# Machine-learning estimates (not simulated directly)

| formula | space group | method | magnitude of the conduction-band spin splitting [meV] |
|---|---|---|---|
| RbSe₂BrO₈ | C2/m | ML-r2SCAN with spin–orbit coupling | 0.0 |
| lead yttrium indium bromide (PbYInBr₆) | P3̄1c | ML-r2SCAN with spin–orbit coupling | 0.0 |
| GaBH₃₄C₄₀ | I4̄2m | ML-r2SCAN with spin–orbit coupling | 0.0 |
| C₁₀H₁₂BrNO₃Se | P2₁ | ML-r2SCAN with spin–orbit coupling | 0.3 |
| silver praseodymium gallium telluride (Ag₂PrGaTe₄) | I4̄ | ML-r2SCAN with spin–orbit coupling | 0.1 |
| Cs₄PoTe₂S₂ | Amm2 | ML-r2SCAN with spin–orbit coupling | 21.0 |
| zinc titanium chromium oxide (ZnTiCr₂O₆) | Pm | ML-r2SCAN with spin–orbit coupling | 0.3 |
| MgTl₂GeRh₂Cl₁₂ | P2₁/c | ML-r2SCAN with spin–orbit coupling | 0.0 |
| Sr₄N₂HBr | R3̄m | ML-r2SCAN with spin–orbit coupling | 0.0 |
| La₇Mg₂Al₂V₇Cd₇O₄₀ | Pna2₁ | ML-r2SCAN with spin–orbit coupling | 0.0 |
| Ba₂Si₃Se₈ | C2/m | ML-r2SCAN with spin–orbit coupling | 0.0 |
| tungsten chromium selenide (WCr₂Se₆) | P6̄m2 | ML-r2SCAN with spin–orbit coupling | 16.3 |
| radium tin selenide (Ra₂SnSe₄) | I4/mmm | ML-r2SCAN with spin–orbit coupling | 0.0 |
| RbGaAsH | P3m1 | ML-r2SCAN with spin–orbit coupling | 0.0 |
| cesium rubidium thallium fluoride (Cs₂Rb₃TlF₆) | C2/m | ML-r2SCAN with spin–orbit coupling | 0.0 |
| RhC5ONH4SCl | P-1 | ML-r2SCAN with spin–orbit coupling | 0.0 |